Lab notebook, p. 12: AgBiInPbSb5Sn (Fm-3m), ML-estimated lattice parameter a = 8.6 Å

Lab notebook, p. 12: Sc0.8Hf0.2RhGe (P-62m), ML-estimated lattice parameter a = 7.9 Å

Lab notebook, p. 12: YbFeIr (Fd-3m), ML-estimated lattice parameter a = 6.9 Å

Lab notebook, p. 12: Cd3La2O12Si3 (Ia-3d), ML-estimated lattice parameter a = 10.8 Å